Formula; Space group; Theory; Interband ε2 (1.5 eV)
YCu17Si2Ag8; P-6m2; ML-r2SCAN; 18.3